Crystal, Space group, Case, Theory, Remark, Result
Ga4Co2Er, "I4/mmm, no. 139", -, ML-r²SCAN, -, B_0 115 GPa
Hf2CS, "R3m, no. 160", (01-18) face, ML-r²SCAN, -, meta-GGA (r2SCAN) adsorption energy for *H -1.09 eV
In5La3O12, "Pm, no. 6", (001) face, ML-r2SCAN+U+rVV10, -, E_surf 1.32 J/m2
HfCd/a-ZrO2, -, -, ML-r²SCAN, a learned potential made the glass, W_sep (unrelaxed) 2.24 J/m2
non-crystalline 88.3SiO2–6.4Y2O3–5.3SrO (mol%), -, -, ML-r²SCAN, a learned potential made the glass, estimated bandgap energy with band tails included 4.73 eV
Y6O5F8, "C222, no. 21", -, ML-r²SCAN, -, estimated bandgap 5.51 eV
In6Zn5TlTi24, "Pnma, no. 62", (011) face, ML-r²SCAN, -, E_surf 1.75 J/m2
Sr2TiO4(001) with a Zr(0001) overlayer, -, -, ML-r2SCAN+rVV10, this method failed a lab check, work of interfacial separation 1.68 J/m2
GaCuZr4, "I422, no. 97", (112) face, ML-r²SCAN, -, electron work function 3.71 eV
RhNiCo, "C2/m, no. 12", -, ML-HSE06, -, estimated bandgap 0.00 eV
AlFe3Tm2, "R-3m, no. 166", (0001) face, ML-r²SCAN, -, adsorption energy of COOH calculated with the r²SCAN functional -2.82 eV
Ag2Ti4Li3S12, "Cmce, no. 64", -, ML-r²SCAN, -, plasma energy ħω_p 1.51 eV